Q: What does ML-r²SCAN+rVV10 give for Mg2TeO (space group No. 156)?
A: The m_e* is 0.247 m0.

Task: estimate the ML-DFT-r2SCAN result for SrAl2S4 (strontium aluminum sulfide) (space group No. 82).
Answer: m_e* 0.63 m0

Q: What does ML-r²SCAN+rVV10 give for Ca3Sr3Ra2Br8F8 (space group No. 82)?
A: The m_e* is 0.43 m0.

Task: estimate the ML-r²SCAN+rVV10 result for Zn9EuSr3As3I17 (space group No. 166).
Answer: m_e* 0.40 m0

Task: estimate the ML-HSE06 with spin-orbit coupling where it matters, over all directions result for LuSc3Cl12 (space group Cc).
Answer: m_e* 6.4 m0

Q: What does ML-r²SCAN+U give for BaDyCr4O7 (barium dysprosium chromium oxide) (space group No. 4)?
A: The m_e* is 5.4 m0.

Q: What does ML-DFT-r2SCAN give for Ru2Pd5Ga3Li5O20 (space group No. 164)?
A: The m_e* is 3.4 m0.

Task: estimate the ML-r²SCAN+U+rVV10 result for Ti6CCl12 (space group No. 1).
Answer: m_e* 19.3 m0

Task: estimate the ML-r²SCAN+U result for Ni4BSb3F20 (space group No. 187).
Answer: m_e* 11.7 m0

Q: What does ML-r²SCAN+rVV10 give for BaSb2O4 (space group No. 12)?
A: The m_e* is 0.99 m0.

Task: estimate the ML-r²SCAN+U result for Mg3Fe3P13WO41 (space group No. 107).
Answer: m_e* 33 m0

Task: estimate the ML-r²SCAN+rVV10 result for NaTlPb2Cl6 (sodium thallium lead chloride) (space group No. 146).
Answer: m_e* 1.37 m0

Q: What does ML-r²SCAN+rVV10 give for Hf2H8CaO6P2 (space group No. 15)?
A: The m_e* is 2.25 m0.

Task: estimate the ML-r²SCAN+rVV10 result for Bi2AsS4Cl (space group C2/m).
Answer: m_e* 0.30 m0

Q: What does ML-r²SCAN+U give for CrSnB2O6 (space group No. 2)?
A: The m_e* is 1.01 m0.

Task: estimate the ML-HSE06 with spin-orbit coupling where it matters, over all directions result for Ag2BeSnTe4 (silver beryllium tin telluride) (space group No. 82).
Answer: m_e* 0.217 m0

Q: What does ML-r²SCAN+rVV10 give for Gd2GeTe3Se2 (space group No. 2)?
A: The m_e* is 0.66 m0.

Task: estimate the ML-DFT-r2SCAN result for SrRuSbO6 (space group P312).
Answer: m_e* 4.7 m0

Task: estimate the ML-DFT-r2SCAN result for Li2ZnTa2O7 (lithium zinc tantalum oxide) (space group No. 63).
Answer: m_e* 0.72 m0

Q: What does ML-r²SCAN+U give for InZnCdOF5 (space group No. 29)?
A: The m_e* is 0.38 m0.

Task: estimate the ML-r²SCAN+U+rVV10 result for CaZnCl4 (calcium zinc chloride) (space group No. 10).
Answer: m_e* 0.52 m0

Q: What does ML-r²SCAN+rVV10 give for C8H20Cl4WO2 (space group No. 14)?
A: The m_e* is 20.3 m0.

Task: estimate the ML-r²SCAN+rVV10 result for Dy3NiGaS7 (dysprosium nickel gallium sulfide) (space group No. 173).
Answer: m_e* 5.7 m0

Task: estimate the ML-HSE06 with spin-orbit coupling where it matters, over all directions result for CsMgGaBrF11 (space group P21) (carriers: electrons).
Answer: m_e* 13.8 m0